Within ML-r²SCAN+rVV10 with HSE06 band edges, rock-salt InTe (111) on a trigonal CaMg₂As₂ (0001) substrate (remark: this method failed a lab check) is found to have an electron barrier of 1.36 eV.
monoclinic TaSe₃ (10-2) on a tetragonal Sr₂TiO₄ (001) substrate was studied in ML-r²SCAN+rVV10 with HSE06 band edges (remark: this method failed a lab check), where its electron barrier equals 2.84 eV.
Within ML-r²SCAN+rVV10 with HSE06 band edges, P63/mmc NiSb(0001) on P42/mnm TiO2(100) (remark: this method failed a lab check) is found to have an electron barrier of 0.49 eV.
Within ML-r²SCAN+rVV10 with HSE06 band edges, cubic TiN (100) on an orthorhombic As₂O₅ (101) substrate (remark: this method failed a lab check) is found to have an electron barrier of 0.30 eV.
L12 Ni₃Si (110) on an α-Li₃N (10-10) substrate was studied in ML-r²SCAN+rVV10 with HSE06 band edges (remark: this method failed a lab check), where its electron barrier equals 0.28 eV.
Within ML-r²SCAN+rVV10 with HSE06 band edges, hexagonal Re (0001) on a cubic InAs (100) substrate (remark: this method failed a lab check) is found to have an electron barrier of -0.08 eV.
cubic ZrB₁₂ (100) on an orthorhombic SrN₆ (113) substrate was studied in ML-r²SCAN+rVV10 with HSE06 band edges (remark: this method failed a lab check), where its electron barrier equals 1.89 eV.
tetragonal CuAl₂ (211) on an antifluorite K₂Te (111) substrate was studied in ML-r²SCAN+rVV10 with HSE06 band edges (remark: this method failed a lab check), where its electron barrier equals 0.93 eV.
orthorhombic Ir₂Si (001) on a rock-salt MgO (100) substrate was studied in ML-r²SCAN+rVV10 with HSE06 band edges (remark: this method failed a lab check), where its electron barrier equals 3.54 eV.
Within ML-r²SCAN+rVV10 with HSE06 band edges, hexagonal LaCu₂ (10-11) on a perovskite LaRhO₃ (100) substrate (remark: this method failed a lab check) is found to have an electron barrier of 0.70 eV.
Within ML-r²SCAN+rVV10 with HSE06 band edges, hexagonal MoC (10-11) on a cubic Y₂O₃ (110) substrate (remark: this method failed a lab check) is found to have an electron barrier of 1.58 eV.
Im-3m W(110) on F-43m CdSe(100) was studied in ML-r²SCAN+rVV10 with HSE06 band edges (remark: this method failed a lab check), where its electron barrier equals 0.35 eV.
Within ML-r²SCAN+rVV10 with HSE06 band edges, cubic ScS (100) on a cubic GaN (110) substrate (remark: this method failed a lab check) is found to have an electron barrier of 0.62 eV.
orthorhombic FeAl₃Si₂ (001) on a tetragonal Sr₂ZnN₂ (110) substrate was studied in ML-r²SCAN+rVV10 with HSE06 band edges (remark: this method failed a lab check), where its electron barrier equals 0.02 eV.
Fm-3m Pd(100) on P-43m Cu3TaS4(100) was studied in ML-r²SCAN+rVV10 with HSE06 band edges (remark: this method failed a lab check), where its electron barrier equals 1.29 eV.
Within ML-r²SCAN+rVV10 with HSE06 band edges, fcc Cu (100) on a monoclinic Li₃TaO₄ (001) substrate (remark: this method failed a lab check) is found to have an electron barrier of 2.04 eV.